Rough figures, taken from calculations and perturbed at random

beta-Ga2O3, complex formed by a substitutional C impurity at the O site and a Ga interstitial by approximate HSE06 hybrid DFT (remark: C_O–Ga_i(+7) may not be converged) => binding energy (positive if they attract) (C_O(+4) + Ga_i(+3) → C_O–Ga_i(+7)) -2.97 eV
wurtzite GaN (P63mc), complex formed by a substitutional Li impurity at the Ga site and Be in an interstitial position by approximate HSE06 hybrid DFT (remark: Li_Ga–Be_i(0) can rearrange into a lower defect; Li_Ga–Be_i(0) is lower with its parts further apart; Li_Ga–Be_i can rearrange into a lower defect) => binding energy (positive if they attract) (Li_Ga(-2) + Be_i(+2) → Li_Ga–Be_i(0)) 3.89 eV